According to ML-r2SCAN+rVV10, triclinic Ag₂S₃SnSrTe in P1, No. 1 has a shear modulus of 13.6 GPa.

At the ML-r²SCAN level, hexagonal B₂CNb₃Pt₇Yb₃(10-10) in P6₃/mmc, No. 194 shows an energy of adsorption of H₂O (r²SCAN meta-GGA) of -1.06 eV.

At the ML model of the study of adsorption in HSE06+D4 (starting from r2SCAN's structures) level, the (100) surface of CoPTe in P213 shows an E_ads(H) from HSE06+D4 of -0.57 eV.

At the ML-r²SCAN level, C₃SiTi₄ MAX phase shows an intrinsic resistivity at 300 K of 20.8 μΩ-cm.